# Approximate values from a learned model for real and hypothetical materials (not simulated directly)

With ML-r2SCAN+U, we obtain for MnIn2SeO7 (P-1, #2) (at 300 K) a frequency below which heat is carried (90%) of 148 cm-1.
Calculations on K6Na3AlSb4 (P63/mmc, #194) (at 300 K) with ML-r2SCAN+rVV10 yield a frequency below which heat is carried (90%) of 73.5 cm-1.
Calculations on K3HPo (Pm-3m, #221) (at 300 K) with ML-r2SCAN+rVV10 yield a frequency below which heat is carried (90%) of 98 cm-1.
Calculations on BaCeAlS4 (P21/m, #11) (at 300 K) with ML-r2SCAN+rVV10 yield a frequency below which heat is carried (90%) of 206 cm-1.